Rough figures, taken from calculations and perturbed at random.

Q: What is the approximate PBE0 transition level above valence band (+1/0) for Be on Ga's site next to Ca on Ga's site in β-Ga2O3 (C2/m) (remark: the host may rearrange around Be_Ga–Ca_Ga(+1))? A: about 0.89 eV.
For substitutional Ga on Si site 4 (1 Ti and 4 Si neighbors) in layer 2 of the a-Ti$_{0.33}$Si$_{0.67}$/Si interface (sample 2), approximate HSE06+SOC gives the shift of the electron barrier as about 0.28 eV.
System: Ge/Hg0.0625Zn0.9375Se on GaAs(110); functional: approximate HSE06+SOC; hole barrier from the first layer into the second: 1.30 eV.
Here the segregation energy (from the interior of In0.5Al0.5As) for substitutional Si on the Al or In site at the In$_{0.5}$Al$_{0.5}$As/InP(001) heterointerface (1.43×10¹⁴ cm⁻²) is given by approximate r2SCAN as about -0.3 eV.
The approximate HSE06 migration barrier (in all three dimensions) for interstitial C diffusion in zinc-blende ZnTe (charge state 0) is 1.39 eV.
When a Si–N defect pair (Si$_{Y}$–N$_{O}$) in bixbyite yttrium oxide is treated with approximate HSE06, the binding energy (positive if they attract) (Fermi level at mid-gap) is about 0.71 eV.
Estimated binding energy (positive if they attract) (Fermi level at the valence band's top) for Mg on Cu's site next to a vacancy of Cu in Cu2O (Pn-3m) (remark: the host may rearrange around v_Cu(0)) (approximate HSE06): about 1.4 eV.
For reference, the approximate HSE06 transition level above valence band (+2/+1) for the Sb–vacancy pair (V$_{Si}$–Sb$_{Si}$) in diamond cubic silicon (remark: at or just beyond a band edge in HSE06) is about -0.19 eV.
For the NaNbO$_3$–CaHfO$_3$ heterointerface on a (001) SrTiO$_3$ substrate, the hole barrier from the first layer into the second at the approximate dielectric-dependent hybrid+SOC level of theory is 0.24 eV.
